Estimated by a model fitted to DFT

* Fm-3m Cu(100) on P63/mmc Co(10-11): ML-predicted r2SCAN+rVV10 work of separation per unit area 3.6 J/m^2
* R-3 MgPSe3(0001) on P63/mmc ScAl3C3(0001): ML-predicted r2SCAN+rVV10 work of separation per unit area 1.3 J/m^2
* P4/nmm AgLaOS(001) on Pna21 BiInO3(010): ML-predicted r2SCAN+rVV10 work of separation per unit area 1 J/m^2
* SrMg (100) [Pm-3m]/Cu2ZnSiTe4 (001) [I-42m]: ML-predicted r2SCAN+rVV10 (remark: this method failed a lab check: work of separation) work of separation per unit area 1.9 J/m^2
* Pt2Si (112) [I4/mmm]/Sr2Nb2O7 (010) [Cmc21]: ML-predicted r2SCAN+rVV10 (remark: this method failed a lab check: work of separation) work of separation per unit area 0.7 J/m^2
* Fm-3m BaS(100) on P4/nmm BaHI(001): ML-predicted r2SCAN+rVV10 work of separation per unit area 0.3 J/m^2
* Ca (111) on a Sr-terminated orthorhombic perovskite-type SrSnO3 (010) substrate: ML-predicted r2SCAN+rVV10 (remark: this method failed a lab check: a work of adhesion's change between two substrates) interface separation energy 1.2 J/m^2
* LaRhO3 (110) [Pnma]/MoS2 (0001) [P63/mmc]: ML-predicted r2SCAN+rVV10 work of separation per unit area 0.9 J/m^2
* TaN (10-10) [P-6m2]/TmTl (100) [Pm-3m]: ML-predicted r2SCAN+rVV10 work of separation per unit area 3.1 J/m^2
* Hf5Te4 (110) [I4/m]/Sr3V2O8 (01-12) [R-3m]: ML-predicted r2SCAN+rVV10 (remark: this method failed a lab check: work of separation) work of separation per unit area 1.1 J/m^2
* MnIr (110) [P4/mmm]/Y2BiO2 (101) [I4/mmm]: ML-predicted r2SCAN+rVV10 work of separation per unit area 2 J/m^2
* CsAuCl3 (001) [I4/mmm]/GeAsSe (001) [Pnna]: ML-predicted r2SCAN+rVV10 work of separation per unit area 0.2 J/m^2
* BeTe (110) [F-43m]/La2O3 (110) [Ia-3]: ML-predicted r2SCAN+rVV10 work of separation per unit area 1.7 J/m^2
* Nb2C (100) [Pnma]/Hf3AlN (001) [Cmcm]: ML-predicted r2SCAN+rVV10 work of separation per unit area 3.3 J/m^2
* AgScSe2 (10-10) [P-3m1]/BaGeO3 (001) [P212121]: ML-predicted r2SCAN+rVV10 work of separation per unit area 0.4 J/m^2
* P63/mcm Zr5Al3C(10-10) on P63/mmc Mg(0001): ML-predicted r2SCAN+rVV10 work of separation per unit area 2.1 J/m^2
* Pt (001) on a Sr-terminated cubic perovskite-type SrVO3 (001) substrate: ML-predicted r2SCAN+rVV10 (remark: this method has passed no lab check, and failed one on pairs that react) interface separation energy 1.6 J/m^2
* P-3m1 MgBe2N2(0001) on P63/mmc BN(0001): ML-predicted r2SCAN+rVV10 work of separation per unit area 0.3 J/m^2
* AgMg(110) on Al-ended LiAlO2(101) (γ-LiAlO2 structure): ML-predicted r2SCAN+rVV10 (remark: this method failed a lab check: a work of adhesion's change between two substrates) interface separation energy 1.6 J/m^2
* Sr (001) on a Mo-terminated A15-type Mo3Si (001) substrate: ML-predicted r2SCAN+rVV10 (remark: this method has passed no lab check, and failed one on pairs that react) interface separation energy 1.7 J/m^2
* Cu (110) [Fm-3m]/Cs2Se3 (110) [Cmc21]: ML-predicted r2SCAN+rVV10 (remark: this method failed a lab check: work of separation) work of separation per unit area 1.1 J/m^2
* LiGa (100) [Fd-3m]/Ni3P (100) [I-4]: ML-predicted r2SCAN+rVV10 work of separation per unit area 2.9 J/m^2
* CoSi2 (110) [Fm-3m]/B6P (10-11) [R-3m]: ML-predicted r2SCAN+rVV10 (remark: this method failed a lab check: work of separation) work of separation per unit area 3.8 J/m^2
* Ir (111) on a TiAl-terminated antiperovskite-type Ti3AlC (001) substrate: ML-predicted r2SCAN+rVV10 (remark: this method has passed no lab check, and failed one on pairs that react) interface separation energy 4.8 J/m^2
* P63/mmc Ti2AlN(0001) on P63/mmc MoSe2(0001): ML-predicted r2SCAN+rVV10 (remark: this method failed a lab check: work of separation) work of separation per unit area 2 J/m^2
* Ca2SiO4 (010) [Pnma]/Cu2SiS3 (010) [Cc]: ML-predicted r2SCAN+rVV10 work of separation per unit area 1.2 J/m^2
* Ir3Si (101) [I4/mcm]/NdTe (100) [Fm-3m]: ML-predicted r2SCAN+rVV10 work of separation per unit area 2.7 J/m^2
* YZn (110) [Pm-3m]/AlF3 (11-20) [R-3c]: ML-predicted r2SCAN+rVV10 (remark: this method failed a lab check: work of separation) work of separation per unit area 1.4 J/m^2
* In (101) on a TiSi2 (010) (C49 type) substrate: ML-predicted r2SCAN+rVV10 (remark: this method has passed no lab check, and failed one on pairs that react) interface separation energy 1.6 J/m^2
* Fm-3m Ni(100) on P4/nmm BiOBr(001): ML-predicted r2SCAN+rVV10 (remark: this method failed a lab check: work of separation) work of separation per unit area 0.8 J/m^2
* HfSiO4 (100) [I41/amd]/SrUO4 (01-12) [R-3m]: ML-predicted r2SCAN+rVV10 work of separation per unit area 1 J/m^2
* Pt2Si (100) [I4/mmm]/TiW (111) [Fd-3m] [bcc (111)]: ML-predicted r2SCAN+rVV10 work of separation per unit area 5 J/m^2